Neural-network predictions for possibly hypothetical materials (not first-principles results)

When titanium ditelluride (0001) on top of potassium fluoride (100) is calculated with ML-r²SCAN+rVV10 with HSE06 band edges (remark: this method failed a lab check), the barrier height Φ<sub>Bn</sub> is 5.25 eV.
When a (001)-oriented monoclinic C2 Hf9 K1 N13 Ti4 surface (Cm, #8) is calculated with ML-r²SCAN, the work function φ is 1.95 eV.
When amorphous GaSiTe (atomic ratio Ga:Si:Te = 21:13:66) is calculated with ML-r²SCAN+D3 (remark: a learned potential made the glass), the E<sub>form</sub> is -0.12 eV atom⁻¹.
When orthorhombic Ge1 I6 Sn2 (Fddd, #70) is calculated with ML-r²SCAN+rVV10, the conduction-band effective mass is 0.39 m0.